Task: estimate the ML-HSE06 hybrid DFT result for SnAs$_{4}$S$_{7}$ in P2$_{1}$/m.
Answer: electronic contribution to the dielectric constant 11.5

Task: estimate the ML-r2SCAN+rVV10 result for a ThH₂Te(0001) slab in R3m.
Answer: E$_{vac}$ − E$_{VBM}$ 5.59 eV

Q: What does ML-DFT (PBEsol) give for SrHf$_{7}$Al$_{8}$Ge$_{7}$Pt$_{8}$ in C2/m?
A: The heat of formation is -0.87 eV per atom.

Task: estimate the ML-r2SCAN meta-GGA result for Mn$_{2}$Sn intermetallic in P4/nmm.
Answer: heat of formation -0.03 eV per atom